Estimated by a model fitted to DFT

| Crystal | Functional | Remark | Work of separation [J/m²] |
|---|---|---|---|
| L12 NbIr3(100) on hexagonal Dy(10-10) | ML-r2SCAN+rVV10 | - | 4.69 |
| La(001)/MgCO3(10−14) (calcite structure) interface | ML-r2SCAN+rVV10 | this method failed a lab check: a work of adhesion's change between two substrates | 0.61 |
| Sb(0001)/PtSi(011) (MnP structure) interface | ML-r2SCAN+rVV10 | this method has passed no lab check, and failed one on pairs that react | 0.88 |
| WC-type MoP(10-11) on rock-salt LaBi(100) | ML-r2SCAN+rVV10 | - | 1.84 |
| hexagonal TiB2(0001) on tetragonal Cu2CdGeSe4(103) | ML-r2SCAN+rVV10 | this method failed a lab check: work of separation | 3.58 |
| tetragonal MnAl(001) on trigonal TiTe2(0001) | ML-r2SCAN+rVV10 | - | 1.42 |
| RuAl(110)/LiCl(110) (rock salt structure) interface | ML-r2SCAN+rVV10 | this method failed a lab check: a work of adhesion's change between two substrates | 0.62 |
| Cr(110)/MoB(110) (α-MoB structure) interface | ML-r2SCAN+rVV10 | this method has passed no lab check, and failed one on pairs that react | 3.89 |
| pyrite-type PdSb2(111) on cubic LaNi2(111) | ML-r2SCAN+rVV10 | - | 2.68 |
| fluorite-type PrH2(111) on hexagonal Zr(10-11) | ML-r2SCAN+rVV10 | - | 2.06 |
| tetragonal HfO2(100) on zircon-type GdVO4(110) | ML-r2SCAN+rVV10 | - | 1.56 |
| bcc Ta(100) on cubic RuGe(100) | ML-r2SCAN+rVV10 | this method failed a lab check: work of separation | 4.75 |
| cubic NaBr(110) on cubic CuI(110) | ML-r2SCAN+rVV10 | - | 0.51 |
| hexagonal Ta4AlC3(0001) on cubic CuI(100) | ML-r2SCAN+rVV10 | this method failed a lab check: work of separation | 1.2 |
| anti-bixbyite Mg3P2(110) on tetragonal AgGaS2(101) | ML-r2SCAN+rVV10 | - | 1.22 |
| tetragonal MoO2(100) on fcc Rh(110) | ML-r2SCAN+rVV10 | - | 2.16 |